Values estimated by a neural network for possibly hypothetical materials (not calculations):

Compound; Functional; Energy per unit area to separate the interface into unrelaxed slabs [J m⁻²]
Co(0001)/1L GaSe junction; ML-r2SCAN+rVV10; 0.81
RhTe2/1L PdSe2 junction; ML-r2SCAN+rVV10; 0.33
TaC(100)/1L PtSe2 junction; ML-r2SCAN+rVV10; 1.10
Y(0001)/1L WSSe (S side down) junction; ML-r2SCAN+rVV10; 2.24
Td-WTe2/1L α-In2Se3 (octahedral In down) junction; ML-r2SCAN+rVV10; 0.27
monolayer PbI2 on Pd(100); ML-r2SCAN+rVV10; 1.61
Td-MoTe2/1L GaTe junction; ML-r2SCAN+rVV10; 0.22
Tl(10-10)/1L WSSe (Se side down) junction; ML-r2SCAN+rVV10; 0.37